# Properties predicted by machine learning for materials that may not exist (not calculations)

Calculations on Mg2Pd9As (space group P-3m1) with ML-r²SCAN yield a C_abs/V of a small sphere in water (700–1350 nm) of 4.6 μm²/μm³.

Calculations on In₂As₂Te₅ (space group P3̄m1, trigonal) with ML-r²SCAN yield a C_abs/V of a small sphere in water (700–1350 nm) of 2.7 μm²/μm³.

Calculations on Mg₄CuAg₂ (space group R3̄m, rhombohedral) with ML-r²SCAN yield a C_abs/V of a small sphere in water (700–1350 nm) of 2.5 μm²/μm³.

Calculations on V₇Cr₇MoIr₂W₇ (space group I4/mmm, tetragonal) with ML-r²SCAN yield a C_abs/V of a small sphere in water (700–1350 nm) of 3.4 μm²/μm³.

With ML-r²SCAN, we obtain for SrCo₂Cu₁₀ (space group Cmcm, orthorhombic) a C_abs/V of a small sphere in water (700–1350 nm) of 4.1 μm²/μm³.

With ML-r2SCAN+rVV10, we obtain for Ge₂Te₂S (space group Cmc2₁, orthorhombic) a C_abs/V of a small sphere in water (700–1350 nm) of 6.2 μm²/μm³.

Calculations on LaMo4As12 (space group Im-3) with ML-r²SCAN yield a C_abs/V of a small sphere in water (700–1350 nm) of 2.0 μm²/μm³.

With ML-r²SCAN, we obtain for CaPt₆In (space group P4/mmm, tetragonal) a C_abs/V of a small sphere in water (700–1350 nm) of 4.4 μm²/μm³.

Calculations on Sc₄Bi₃Se (space group Cmmm, orthorhombic) with ML-r2SCAN+rVV10 yield a C_abs/V of a small sphere in water (700–1350 nm) of 5.9 μm²/μm³.

Calculations on Ba₂Mg₁₉In₈Ag₇ (space group P6₃/mmc, hexagonal) with ML-r²SCAN yield a C_abs/V of a small sphere in water (700–1350 nm) of 2.7 μm²/μm³.

With ML-r²SCAN, we obtain for Ca₂PdIn₆ (space group P3̄m1, trigonal) a C_abs/V of a small sphere in water (700–1350 nm) of 3.2 μm²/μm³.

With ML-r²SCAN, we obtain for Mg₇Ru₂Ni (space group P2/m, monoclinic) a C_abs/V of a small sphere in water (700–1350 nm) of 5.5 μm²/μm³.

With ML-r²SCAN, we obtain for CaZn₂SnGe (space group I4mm, tetragonal) a C_abs/V of a small sphere in water (700–1350 nm) of 4.7 μm²/μm³.

Calculations on Er₈Nb₄P₃S (space group I4̄3m, cubic) with ML-r²SCAN yield a C_abs/V of a small sphere in water (700–1350 nm) of 5.2 μm²/μm³.

Calculations on Y₂AlSn (space group P2₁/m, monoclinic) with ML-r²SCAN yield a C_abs/V of a small sphere in water (700–1350 nm) of 7.9 μm²/μm³.

With ML-r²SCAN, we obtain for V₃Zr₂As₃ (space group P6₃/mcm, hexagonal) a C_abs/V of a small sphere in water (700–1350 nm) of 4.7 μm²/μm³.

Calculations on NiRhCu₂ (space group P4/mmm, tetragonal) with ML-r²SCAN yield a C_abs/V of a small sphere in water (700–1350 nm) of 3.2 μm²/μm³.

With ML-r²SCAN, we obtain for FeCoNiLa (space group I-4m2) a C_abs/V of a small sphere in water (700–1350 nm) of 4.4 μm²/μm³.

Calculations on MgIn8Sc2 (space group Immm) with ML-r²SCAN yield a C_abs/V of a small sphere in water (700–1350 nm) of 2.5 μm²/μm³.

Calculations on Pt2In5 (space group R-3m) with ML-r²SCAN yield a C_abs/V of a small sphere in water (700–1350 nm) of 4.3 μm²/μm³.

With ML-r²SCAN, we obtain for SrAlSiF (space group P4/nmm, tetragonal) a C_abs/V of a small sphere in water (700–1350 nm) of 0.84 μm²/μm³.

Calculations on Eu₂Au₂Ge₂Se (space group C2/m, monoclinic) with ML-r²SCAN yield a C_abs/V of a small sphere in water (700–1350 nm) of 7.6 μm²/μm³.

With ML-r²SCAN, we obtain for La₃In₂Si₂ (space group Immm, orthorhombic) a C_abs/V of a small sphere in water (700–1350 nm) of 5.4 μm²/μm³.

With ML-r²SCAN, we obtain for Cs₃Ba₁₂SrNi₄As₄₈ (space group C2, monoclinic) a C_abs/V of a small sphere in water (700–1350 nm) of 3.8 μm²/μm³.